Pnma CaTiO3(100) on P21/m Pt6Si5(001) by ML-r2SCAN+rVV10 (remark: this method failed a lab check) -> work of separation 1.70 J m⁻²
LaOBr(001)/ZnF2(100) junction by ML-r2SCAN+rVV10 (remark: this method failed a lab check) -> work of separation 0.24 J m⁻²
MgGeP2(110)/BaMoO3(100) junction by ML-r2SCAN+rVV10 (remark: this method failed a lab check) -> work of separation 1.37 J m⁻²
PdHg(110)/Mo(110) junction by ML-r2SCAN+rVV10 (remark: this method failed a lab check) -> work of separation 3.19 J m⁻²
NiGe(101)/SrO(100) junction by ML-r2SCAN+rVV10 (remark: this method failed a lab check) -> work of separation 1.05 J m⁻²
ε-GaSe(0001)/BaSnO3(100) junction by ML-r2SCAN+rVV10 (remark: this method failed a lab check) -> work of separation 0.41 J m⁻²
tetragonal ZrO2(101)/MgO2H2(0001) junction by ML-r2SCAN+rVV10 (remark: this method failed a lab check) -> work of separation 0.47 J m⁻²
hexagonal C(0001)/MgTe(10-10) junction by ML-r2SCAN+rVV10 (remark: this method failed a lab check) -> work of separation 0.19 J m⁻²
FeCo(110)/Ba4Ta2O9(0001) junction by ML-r2SCAN+rVV10 (remark: this method failed a lab check) -> work of separation 0.43 J m⁻²
TiAl3(112)/ScAl3C3(0001) junction by ML-r2SCAN+rVV10 (remark: this method failed a lab check) -> work of separation 1.47 J m⁻²
In(101)/Cu2HgSiS4(010) junction by ML-r2SCAN+rVV10 (remark: this method failed a lab check) -> work of separation 0.51 J m⁻²
R32 Ni3Se2(10-11) on P4/nmm BaHI(001) by ML-r2SCAN+rVV10 (remark: this method failed a lab check) -> work of separation 0.33 J m⁻²
Mg(0001)/cubic Sn(100) junction, fit 2 by ML-r2SCAN+rVV10 (remark: this method failed a lab check) -> work of separation 1.20 J m⁻²
Fe3Al2Si4(001)/LiRhO2(0001) junction by ML-r2SCAN+rVV10 (remark: this method failed a lab check) -> work of separation 2.20 J m⁻²
Al(111)/Ca3SiO(110) junction by ML-r2SCAN+rVV10 (remark: this method failed a lab check) -> work of separation 1.19 J m⁻²
Pm-3m Sr3BiN(110) on I-4 ZnIn2Se4(100), fit 2 by ML-r2SCAN+rVV10 (remark: this method failed a lab check) -> work of separation 1.05 J m⁻²
CuAlTe2(001)/KTbS2(10-14) junction by ML-r2SCAN+rVV10 (remark: this method failed a lab check) -> work of separation 0.22 J m⁻²
Fm-3m Al(111) on R-3m CaUO4(01-12) by ML-r2SCAN+rVV10 (remark: this method failed a lab check) -> work of separation 1.57 J m⁻²
PtSe2(0001)/RuSi(100) junction by ML-r2SCAN+rVV10 (remark: this method failed a lab check) -> work of separation 1.27 J m⁻²
PdTe2(0001)/Bi2Se3(0001) junction by ML-r2SCAN+rVV10 (remark: this method failed a lab check) -> work of separation 0.34 J m⁻²
I4/m Ti5Te4(100) on R-3m Al4C3(0001) by ML-r2SCAN+rVV10 (remark: this method failed a lab check) -> work of separation 0.24 J m⁻²
MgAg(100)/CsO(011) junction by ML-r2SCAN+rVV10 (remark: this method failed a lab check) -> work of separation 0.29 J m⁻²
Nb3Ge(110)/RbAu(110) junction by ML-r2SCAN+rVV10 (remark: this method failed a lab check) -> work of separation 1.78 J m⁻²
PtGe(011)/ScB12(100) junction, fit 2 by ML-r2SCAN+rVV10 (remark: this method failed a lab check) -> work of separation 2.40 J m⁻²